Estimated by a model fitted to DFT

formula, symmetry, case, method, result
LiTaO3, -, "Au atom at an interstitial site, q = -1, rhombohedral", estimated HSE06, long-range migration barrier 1.1 eV
diamond cubic silicon, Fd-3m, defect pair of interstitial vanadium and interstitial lithium, ML-predicted HSE, "binding energy Eb (Li_i^+1 + vanadium_i^0 → (Li_i-vanadium_i)^+1, isolated defects minus complex) 0.4 eV"